Surrogate-model predictions

We ran ML-estimated HSE06 on O substituting for C paired with interstitial Cl in 4H-SiC and found that its association energy for O_C(0) + Cl_i(-1) → O_C–Cl_i(-1) is 1.92 eV. We ran estimated HSE06 on a nearest-neighbor pair of a Co interstitial and an extra, interstitial Be atom in ferroelectric orthorhombic HfO2 and found that its association energy for Be_i(+2) + Co_i(+1) → Be_i–Co_i(+3) is -0.14 eV. We ran surrogate HSE06 on the V_O-Cu_i complex in α-Al2O3 and found that its reaction energy gain for v_O(+2) + Cu_i(+2) → v_O–Cu_i(+4) is -1.04 eV.